Q: What does ML-DFT (r2SCAN) give for crystalline Hf3TiN4 on amorphous Al2O3 (remark: a learned potential made the glass; this method failed a lab check)?
A: The gate electrode EWF is 5.08 eV.

Task: estimate the ML-DFT (r2SCAN) result for crystalline Cr3Al on amorphous ZrO2 (remark: a learned potential made the glass; this method failed a lab check).
Answer: gate electrode EWF 3.94 eV